Machine-learning estimates, not calculations

{"formula": "tetragonal YSi2(001) on a cubic NbC(100) substrate", "xc": "ML-estimated r²SCAN+rVV10", "interfacial work of separation [J/m²]": 1.5}
{"formula": "hexagonal V2GaC(10-10) on a cubic NiAl(110) substrate", "xc": "ML-estimated r²SCAN+rVV10", "interfacial work of separation [J/m²]": 2}
{"formula": "monoclinic TiO(20-1) on a cubic Pt(111) substrate", "xc": "ML-estimated r²SCAN+rVV10", "interfacial work of separation [J/m²]": 4.2}
{"formula": "hexagonal Nb4AlC3(0001) on a rhombohedral KLaTe2(0001) substrate", "xc": "ML-estimated r²SCAN+rVV10", "remark": "this method failed a lab check: work of separation", "interfacial work of separation [J/m²]": 0.3}
{"formula": "R-3m B13C2(0001) on P6/mmm LaCu2(0001)", "xc": "ML-estimated r²SCAN+rVV10", "interfacial work of separation [J/m²]": 3.2}
{"formula": "P63mc InN(10-10) on Cmm2 V2MoO8(010)", "xc": "ML-estimated r²SCAN+rVV10", "interfacial work of separation [J/m²]": 1.5}
{"formula": "Fm-3m Th(100) on P63/mmc Ti3Al(0001)", "xc": "ML-estimated r²SCAN+rVV10", "interfacial work of separation [J/m²]": 3}
{"formula": "tetragonal Sr2TiO4(110) on a tetragonal AgTcO4(101) substrate", "xc": "ML-estimated r²SCAN+rVV10", "interfacial work of separation [J/m²]": 1.1}
{"formula": "cubic ScSb(100) on a tetragonal MgSb2O6(100) substrate", "xc": "ML-estimated r²SCAN+rVV10", "remark": "this method failed a lab check: work of separation", "interfacial work of separation [J/m²]": 1.6}
{"formula": "cubic GaP(110) on a cubic MgAl2O4(110) substrate", "xc": "ML-estimated r²SCAN+rVV10", "interfacial work of separation [J/m²]": 1.2}
{"formula": "cubic LuMg(110) on a rhombohedral LaAlO3(10-14) substrate", "xc": "ML-estimated r²SCAN+rVV10", "remark": "this method failed a lab check: work of separation", "interfacial work of separation [J/m²]": 2.5}
{"formula": "I4/mcm CuAl2(211) on Fm-3m Au(111)", "xc": "ML-estimated r²SCAN+rVV10", "interfacial work of separation [J/m²]": 2.5}
{"formula": "TaN(11-20) (P-62m) on a tetragonal LaOBr(001) substrate", "xc": "ML-estimated r²SCAN+rVV10", "remark": "this method failed a lab check: work of separation", "interfacial work of separation [J/m²]": 0.3}
{"formula": "orthorhombic Cs2S(100) on an orthorhombic Ca3Ti2O7(100) substrate", "xc": "ML-estimated r²SCAN+rVV10", "interfacial work of separation [J/m²]": 0.3}
{"formula": "cubic SrPd2(111) on a hexagonal Mg(0001) substrate", "xc": "ML-estimated r²SCAN+rVV10", "interfacial work of separation [J/m²]": 1.7}
{"formula": "Ca(111) deposited on TaN(110) (rock salt type)", "xc": "ML-estimated r²SCAN+rVV10", "remark": "this method has passed no lab check, and failed one on pairs that react", "interfacial work of separation [J/m²]": 3.1}
{"formula": "tetragonal TaRu(101) on a tetragonal Sr2Nb5O9(001) substrate", "xc": "ML-estimated r²SCAN+rVV10", "interfacial work of separation [J/m²]": 2.1}
{"formula": "trigonal Ni2In3(0001) on a rhombohedral As(0001) substrate", "xc": "ML-estimated r²SCAN+rVV10", "interfacial work of separation [J/m²]": 0.7}
{"formula": "P21/c MoO2(10-1) on P63mc AlN(0001)B", "xc": "ML-estimated r²SCAN+rVV10", "remark": "this method failed a lab check: work of separation", "interfacial work of separation [J/m²]": 1.9}
{"formula": "rhombohedral Y2C(10-14) on a cubic K2O(110) substrate", "xc": "ML-estimated r²SCAN+rVV10", "remark": "this method failed a lab check: work of separation", "interfacial work of separation [J/m²]": 1.3}
{"formula": "trigonal ZrTe2(0001) on a rhombohedral CaSnF6(01-12) substrate", "xc": "ML-estimated r²SCAN+rVV10", "remark": "this method failed a lab check: work of separation", "interfacial work of separation [J/m²]": 0.1}
{"formula": "cubic InTe(111) on a cubic NbIr3(110) substrate", "xc": "ML-estimated r²SCAN+rVV10", "interfacial work of separation [J/m²]": 2.8}
{"formula": "orthorhombic Ti6Ge5(010) on a hexagonal Mo2GaC(0001) substrate", "xc": "ML-estimated r²SCAN+rVV10", "interfacial work of separation [J/m²]": 4.3}
{"formula": "rhombohedral InSe(0001) on an orthorhombic CaSO4(001) substrate", "xc": "ML-estimated r²SCAN+rVV10", "interfacial work of separation [J/m²]": 0.2}
{"formula": "cubic LaPb3(100) on a tetragonal LaOF(101) substrate", "xc": "ML-estimated r²SCAN+rVV10", "remark": "this method failed a lab check: work of separation", "interfacial work of separation [J/m²]": 0.8}
{"formula": "hexagonal MgMoN2(10-10) on a rhombohedral InF3(01-12) substrate", "xc": "ML-estimated r²SCAN+rVV10", "interfacial work of separation [J/m²]": 1.7}
{"formula": "cubic SrPd2(100) on a cubic Y2C3(100) substrate", "xc": "ML-estimated r²SCAN+rVV10", "interfacial work of separation [J/m²]": 2.7}
{"formula": "rhombohedral Ni3Se2(01-12) on a cubic Cu(100) substrate", "xc": "ML-estimated r²SCAN+rVV10", "interfacial work of separation [J/m²]": 1.5}
{"formula": "P63/mmc Mg(10-11) on Ibam V6Si5(010)", "xc": "ML-estimated r²SCAN+rVV10", "interfacial work of separation [J/m²]": 2.3}
{"formula": "cubic Au(100) on a tetragonal CsAuCl3(001) substrate", "xc": "ML-estimated r²SCAN+rVV10", "remark": "this method failed a lab check: work of separation", "interfacial work of separation [J/m²]": 0.3}
{"formula": "I4/mmm WSi2(001) on I41/amd LuVO4(110)", "xc": "ML-estimated r²SCAN+rVV10", "remark": "this method failed a lab check: work of separation", "interfacial work of separation [J/m²]": 1.5}
{"formula": "tetragonal InGaAs2(100) [zincblende (110)] on a monoclinic As2S3(010) substrate", "xc": "ML-estimated r²SCAN+rVV10", "interfacial work of separation [J/m²]": 0.4}